# Approximate values from a learned model for real and hypothetical materials (not calculations)

La₂WO₆ [No. 147] was studied in ML-r²SCAN+U and HSE06, where its electronic part of the relative permittivity (εel) equals 4.45.
La₄Mn₂Cu₂Te₃SeO₄ [No. 14] was studied in ML-r2SCAN meta-GGA, where its electronic part of the relative permittivity (εel) equals 7.61.
NaAgCa₂Br₆ [No. 146] was studied in ML-r2SCAN meta-GGA, where its ion-clamped dielectric constant (r²SCAN) equals 3.18.
Within ML-HSE06 hybrid DFT, HgMoO4 [P21/c] is found to have an electronic part of the relative permittivity (εel) of 3.93.
SrPtO₃ [No. 63] was studied in ML-r2SCAN meta-GGA, where its ion-clamped dielectric constant (r²SCAN) equals 6.62.
CaMg₃O₄ [No. 58] was studied in ML-r2SCAN meta-GGA, where its electronic part of the relative permittivity (εel) equals 3.21.
Within ML-r2SCAN meta-GGA, Sr₆Ca₉Mg₃Zr₂Ag₄S₂₄ [No. 12] is found to have an ion-clamped dielectric constant (r²SCAN) of 5.65.
BaCrTe₂O₇ [No. 40] was studied in ML-HSE06 hybrid DFT, where its electronic part of the relative permittivity (εel) equals 3.85.
Within ML-r²SCAN+U and HSE06, La4Ti2CoNiO12 [P1] is found to have an electronic part of the relative permittivity (εel) of 4.91.
Within ML-HSE06 hybrid DFT, SrCa₆O(PO₄)₄ [No. 166] is found to have an electronic part of the relative permittivity (εel) of 2.76.
Within ML-r2SCAN meta-GGA, NaDyP4O12 [C2/m] is found to have an electronic part of the relative permittivity (εel) of 2.56.
Within ML-HSE06 hybrid DFT, barium titanium germanate [No. 100] is found to have an electronic part of the relative permittivity (εel) of 3.15.